Estimated by a model fitted to DFT

ML-estimated hybrid DFT (HSE06) run on baddeleyite-type HfO2, S incorporated on the O sublattice adjacent to vanadium at an interstitial site (remark: shallow levels aren't counted) finished: (+/2+) defect level above the top of the valence band = 3.11 eV
ML-HSE06 run on cubic diamond (C), nearest-neighbor pair of an extra, interstitial Na atom and a C atom at an interstitial site (remark: shallow levels aren't counted) finished: E(+1/0) − E_VBM = 2.4 eV